These calculated values have been blurred a little, so none is exact

compound & space group & case & theory & remark & result \\
\hline
InGaZnO4 (IGZO) & P2/m, No. 10 & vacancy-Zn pair (V(Ga)–Zn(Ga)), an ordered alloy & approximate HSE & Zn_Ga–v_Ga(-4) may not be converged & (3−/4−) level relative to the valence band maximum 1.73 eV \\
zinc-blende GaAs & F-43m & Zn on Ga's site next to Zn on Ga's site & approximate HSE & - & (−/2−) level relative to the valence band maximum 0.71 eV \\
hafnon (hafnium silicate) & - & P-N pair (P(Si)–N(O)) & approximate HSE & N_O–P_Si(+5) may not be converged & (5+/2+) level relative to the valence band maximum 1.2 eV \\
ferroelectric orthorhombic hafnium oxide & - & O-F pair (O(i)–F(O)) & approximate HSE & the host may rearrange around F_O–O_i(+1); F_O–O_i(-1) has rearranged away from the named sites & (+/−) level relative to the valence band maximum 1.63 eV \\
HfZrO4 & Pc & Ta on Hf's site next to Y on Zr's site, an ordered alloy & approximate HSE & some electrons of Ta_Hf–Y_Zr(-4) may be the host's own; some electrons of Ta_Hf–Y_Zr(-5) may be the host's own; Ta_Hf–Y_Zr(-5) may not be converged & (4−/5−) level relative to the valence band maximum 5.34 eV \\
α-quartz silica & - & F-Ge pair (F(i)–Ge(Si)) & approximate HSE & Ge_Si–F_i can rearrange into a lower defect & (0/−) level relative to the valence band maximum 2.33 eV \\
bixbyite In2O3 & Ia-3 & N on O's site next to a vacancy of O & approximate HSE & the host may rearrange around N_O–v_O(+4) & (4+/+) level relative to the valence band maximum 0.59 eV \\
4H-silicon carbide & - & N-As pair (N(C)–As(Si)) & approximate HSE & - & (+/0) level relative to the valence band maximum 1.92 eV \\
alpha-quartz germanium dioxide & P3121, No. 152 & O-site N & approximate HSE & the host may rearrange around N_O(+2) & (2+/+) level relative to the valence band maximum 1.35 eV \\
cubic yttrium oxide & - & H-Ca pair (H(i)–Ca(Y)) & approximate HSE & - & (0/2−) level relative to the valence band maximum 4.4 eV \\
β-Ga2O3 & C2/m & Ti on Ga's site & approximate HSE & - & (+/0) level relative to the valence band maximum 3.56 eV \\
theta-alumina & - & vacancy-Hf pair (V(O)–Hf(Al)) & approximate HSE & - & (+/0) level relative to the valence band maximum 4.16 eV \\
β-silicon nitride & P63/m, No. 176 & Mg-Mg pair (Mg(Si)–Mg(Si)) & approximate HSE & the host may rearrange around Mg_Si–Mg_Si(+1); a lower state of Mg_Si–Mg_Si(+1) may be missing; the host may rearrange around Mg_Si–Mg_Si(0) & (+/0) level relative to the valence band maximum 0.21 eV \\
wurtzite GaN & P63mc & Mn on Ga's site next to interstitial N & approximate HSE & - & (+/0) level relative to the valence band maximum 0.84 eV \\
cubic scandium oxide & - & scandium–oxygen divacancy (V(Sc)–V(O)) & approximate HSE & the host may rearrange around v_O–v_Sc(+2) & (2+/−) level relative to the valence band maximum 0.75 eV \\
InP (indium phosphide) & - & P-C pair (P(In)–C(P)) & approximate HSE & - & (+/0) level relative to the valence band maximum 1.02 eV \\